However they are worded, all statements below give machine-learned estimates of the named method's results, not calculations or measurements. Some random noise has been added.

Here the pairing energy (neutral defects, positive means attraction) for the Mg–Nb complex (Mg$_{Ge}$–Nb$_{Ge}$) in Ge (germanium) is given by ML-estimated HSE06 as about 1.7 eV.
For an interface holding 10.4 atoms/nm² of N between NiAl(110) and VC(001) (remark: not checked against measurements), the interfacial work of separation at the ML-estimated r2SCAN level of theory is 1.05 J m-2.
Entry for the Ba/Si(001) interface with the Sc interstitial (remark: an idealized interface): ML-estimated r2SCAN interface segregation energy (lowest-energy interface site minus semiconductor bulk site) = -0.3 eV.
The predicted film-substrate work of separation (including relaxation, with the impurity remaining on the surface where it is more stable) for the interface between Bi(0001) and Ti2N(101) containing 7.9 atoms of F per square nanometre (remark: not checked against measurements), using ML-estimated r2SCAN, is 0.1 J m-2.
The table lists the ML-estimated HSE06 trap binding energy (last interstitial only, all species neutral, positive if trapped) for a single Zn interstitial held at a dopant-vacancy complex of composition TeV in diamond-cubic Ge as 4.2 eV.
Applied to a Sc–Ca defect pair (ScSi–CaGe) in zinc-blende SiGe (an ordered alloy), ML-estimated HSE06 gives the binding energy (positive if they attract) (between neutral defects) as 2.5 eV.
ML-estimated HSE06 puts the binding energy E_b for neutral defects (positive means attraction) for the F(i)-Ge(Ga) complex in cubic gallium monoarsenide at about 1.4 eV.
ML-estimated HSE06 | F on Te's site next to S on Te's site in ZnTe (F-43m) | binding energy Eb for neutral defects (positive = bound) | 0.49 eV
[ML-estimated HSE06] The binding energy for neutral pair from neutral constituents (positive means attraction) for N_i-Mo_i in Si-I is 1.6 eV.
For an extra N atom between lattice sites trapped by a vacancy whose nearest neighbours include two N in diamond-cubic Ge (Fd-3m) (remark: all defects neutral), the ML-estimated HSE06 interstitial-to-cluster binding energy is 2.44 eV.
